Approximate values from a learned model for known or invented materials (not calculations)

[ML-r2SCAN+rVV10 with HSE06 band edges] 1L-GaTe supported on TaN(110) (remark: this method failed a lab check): Schottky barrier Φ_n = 0.66 eV
[ML-r2SCAN+rVV10 with HSE06 band edges] monolayer BiOBr on In(101) (remark: this method failed a lab check): Schottky barrier Φ_n = -0.40 eV
[ML-r2SCAN+rVV10 with HSE06 band edges] 1L-SnS supported on NbC(100) (remark: this method failed a lab check): Schottky barrier Φ_n = 0.60 eV
[ML-r2SCAN+rVV10 with HSE06 band edges] monolayer PtS2 on NbSe2 (remark: this method failed a lab check): Schottky barrier Φ_n = 1.40 eV
[ML-r2SCAN+rVV10 with HSE06 band edges] monolayer ZrSe3 on Y(10-10) (remark: this method failed a lab check): Schottky barrier Φ_n = 0.10 eV
[ML-r2SCAN+rVV10 with HSE06 band edges] 1L-HfS2 supported on Hf(10-10) (remark: this method failed a lab check): Schottky barrier Φ_n = 0.47 eV
[ML-r2SCAN+rVV10 with HSE06 band edges] monolayer SnS2 on Al(111) (remark: this method failed a lab check): Schottky barrier Φ_n = 0.88 eV
[ML-r2SCAN+rVV10 with HSE06 band edges] 1L-HfSe2 supported on Ir(110) (remark: this method failed a lab check): Schottky barrier Φ_n = 0.42 eV
[ML-r2SCAN+rVV10 with HSE06 band edges] 1L-phosphorene supported on Hf(0001) (remark: this method failed a lab check): Schottky barrier Φ_n = 0.79 eV
[ML-r2SCAN+rVV10 with HSE06 band edges] 1L-MoTe2 supported on PdTe2 (remark: this method failed a lab check): Schottky barrier Φ_n = 0.84 eV
[ML-r2SCAN+rVV10 with HSE06 band edges] 1L-HfS2 supported on Nb(110) (remark: this method failed a lab check): Schottky barrier Φ_n = 0.44 eV
[ML-r2SCAN+rVV10 with HSE06 band edges] 1L-PtS2 supported on AuIn2(111) (remark: this method failed a lab check): Schottky barrier Φ_n = 0.81 eV
[ML-r2SCAN+rVV10 with HSE06 band edges] 1L-SnO supported on Au(111) (remark: this method failed a lab check): Schottky barrier Φ_n = 1.49 eV
[ML-r2SCAN+rVV10 with HSE06 band edges] 1L-WSe2 supported on Ag(110) (remark: this method failed a lab check): Schottky barrier Φ_n = 0.49 eV
[ML-r2SCAN+rVV10 with HSE06 band edges] 1L-arsenene supported on CoSi2(110) (remark: this method failed a lab check): Schottky barrier Φ_n = 0.74 eV
[ML-r2SCAN+rVV10 with HSE06 band edges] 1L-SnO supported on Al(111) (remark: this method failed a lab check): Schottky barrier Φ_n = 1.57 eV
[ML-r2SCAN+rVV10 with HSE06 band edges] 1L-α-In2Se3 (tetrahedral In down) supported on Ti(0001) (remark: this method failed a lab check): Schottky barrier Φ_n = 0.63 eV
[ML-r2SCAN+rVV10 with HSE06 band edges] 1L-BiOBr supported on TiC(100) (remark: this method failed a lab check): Schottky barrier Φ_n = -0.20 eV
[ML-r2SCAN+rVV10 with HSE06 band edges] monolayer phosphorene on CoSi2(111) (remark: this method failed a lab check): Schottky barrier Φ_n = 0.56 eV
[ML-r2SCAN+rVV10 with HSE06 band edges] 1L-WSi2N4 supported on TiS2 (remark: this method failed a lab check): Schottky barrier Φ_n = 2.38 eV
[ML-r2SCAN+rVV10 with HSE06 band edges] 1L-SnS supported on Fe(110) (remark: this method failed a lab check): Schottky barrier Φ_n = 0.95 eV
[ML-r2SCAN+rVV10 with HSE06 band edges] monolayer SnS2 on Au(100) (remark: this method failed a lab check): Schottky barrier Φ_n = 0.18 eV
[ML-r2SCAN+rVV10 with HSE06 band edges] monolayer SnS2 on Pb(110) (remark: this method failed a lab check): Schottky barrier Φ_n = 0.16 eV
[ML-r2SCAN+rVV10 with HSE06 band edges] 1L-BiOCl supported on W(111) (remark: this method failed a lab check): Schottky barrier Φ_n = -0.55 eV
[ML-r2SCAN+rVV10 with HSE06 band edges] 1L-α-In2Se3 (octahedral In down) supported on Cu(100) (remark: this method failed a lab check): Schottky barrier Φ_n = -0.44 eV
[ML-r2SCAN+rVV10 with HSE06 band edges] monolayer PtTe2 on Cu3Au(111) (remark: this method failed a lab check): Schottky barrier Φ_n = 0.79 eV
[ML-r2SCAN+rVV10 with HSE06 band edges] 1L-SnSe supported on AuAl2(111) (remark: this method failed a lab check): Schottky barrier Φ_n = 0.67 eV
[ML-r2SCAN+rVV10 with HSE06 band edges] 1L-Sb2Te3 supported on Fe(100) (remark: this method failed a lab check): Schottky barrier Φ_n = -0.22 eV
[ML-r2SCAN+rVV10 with HSE06 band edges] 1L-TiS3 supported on VN(100) (remark: this method failed a lab check): Schottky barrier Φ_n = 0.11 eV
[ML-r2SCAN+rVV10 with HSE06 band edges] 1L-WSi2N4 supported on Hf(0001) (remark: this method failed a lab check): Schottky barrier Φ_n = 0.80 eV
[ML-r2SCAN+rVV10 with HSE06 band edges] 1L-WSSe (Se side down) supported on HfSiS (remark: this method failed a lab check): Schottky barrier Φ_n = 1.48 eV
[ML-r2SCAN+rVV10 with HSE06 band edges] monolayer PdSe2 on Ag(110) (remark: this method failed a lab check): Schottky barrier Φ_n = 0.69 eV